ML-r²SCAN predicts that the scandium hafnium sulfide Sc<sub>2</sub>HfS<sub>5</sub> (Pnma) has a high-frequency edge of the phonon DOS of 397 cm⁻¹.